Neural-network predictions for materials that may not exist (not calculations)

Q: What does ML-HSE give for BaLa$_{4}$S$_{6}$ (Cmcm, no. 63)?
A: The estimated energy band gap is 0.00 eV.

Q: What does ML-HSE give for Be$_{12}$Sn$_{2}$O$_{15}$ (P3m1, no. 156)?
A: The estimated energy band gap is 3.88 eV.